Crystal, Method, Remark, Electron barrier [eV]
"NbB2/Si (110), with Ca segregation", ML-r²SCAN with HSE06 band edges, this method failed a lab check, 0.34
TiZn2 on ZnO(000-1), ML-r²SCAN with HSE06 band edges, this method failed a lab check, 0.24
ScPd/Ge (111), ML-r²SCAN with HSE06 band edges, this method failed a lab check, 0.33
Hf5Si3/β-Ga2O3 (-201), ML-r²SCAN with HSE06 band edges, this method failed a lab check, -0.24
Re2P on CdZnTe2(001), ML-r²SCAN with HSE06 band edges, this method failed a lab check, 0.84
YB2/AlAs (001), ML-r²SCAN with HSE06 band edges, this method failed a lab check, 0.66
NbGe2/β-Ga2O3 (001), ML-r²SCAN with HSE06 band edges, this method failed a lab check, 0.57
LuSi/AlN (10-10), ML-r²SCAN with HSE06 band edges, this method failed a lab check, 2.49
ZrAl3/ZnO (0001), ML-r²SCAN with HSE06 band edges, this method failed a lab check, -0.76
VNi3/Si (111), ML-r²SCAN with HSE06 band edges, this method failed a lab check, 0.57
La3Se4/AlSb (001), ML-r²SCAN with HSE06 band edges, this method failed a lab check, 0.84
YGe/CdZnTe2 (001), ML-r²SCAN with HSE06 band edges, this method failed a lab check, 0.42
NbPd3/AlSb (110), ML-r²SCAN with HSE06 band edges, this method failed a lab check, 0.95
CuAl on AlGaSb2(001), ML-r²SCAN with HSE06 band edges, this method failed a lab check, 0.41
Nb3Sb on AlN(10-10), ML-r²SCAN with HSE06 band edges, this method failed a lab check, 2.57
"WN/Si (111), with Ir segregation", ML-r²SCAN with HSE06 band edges, this method failed a lab check, 0.43